Machine-learning estimates for possibly hypothetical materials (not calculations):

Task: estimate the ML-DFT (r2SCAN) result for Cu2MgSiSe4 in Pmn21.
Answer: shear modulus 25.4 GPa

Q: What does ML-DFT (r2SCAN) give for SrNiPtIn5 in Imm2?
A: The shear modulus is 33.8 GPa.

Task: estimate the ML-DFT (r2SCAN) result for Zr3Re2RuSi2B in Amm2.
Answer: shear modulus 133 GPa

Task: estimate the ML-DFT (r2SCAN) result for MgPd2Si2 in Fmmm, orthorhombic.
Answer: shear modulus 26.3 GPa